Neural-network predictions (not calculations).

Task: estimate the ML model of a dielectric-dependent hybrid + spin-orbit coupling result for β-Al0.25In0.5Ga1.25O3/β-Al0.75In0.25GaO3 on β-Al0.75Ga1.25O3(−201) (remark: this method failed a lab check).
Answer: valence band offset (first layer relative to the second layer) 0.35 eV

Task: estimate the ML-r²SCAN+rVV10 result for amorphous Zr$_{13.3}$Si$_{10.3}$Hf$_{9.7}$O$_{66.7}$ (remark: a learned potential made the glass).
Answer: gravimetric density 5.57 g/cm³

Q: What does ML-r²SCAN+rVV10 with HSE06 band edges give for a face-centered cubic Pd(111) contact to rhombohedral NaRhO$_{2}$(0001), lattice match 2 (remark: this method failed a lab check)?
A: The electron Schottky barrier is 2.16 eV.

Task: estimate the ML-r2SCAN result for HfNa$_{2}$P$_{2}$ [P-3m1, trigonal] (remark: without LO-TO splitting).
Answer: highest optical phonon frequency at Γ 302 cm-1